Estimates for ideal, clean interfaces

formula	method	work of separation W_sep [J m⁻²]
Mo2C(010) [Pbcn]/LaRu2(111) [Fd-3m] junction	surrogate r2SCAN+rVV10	3.71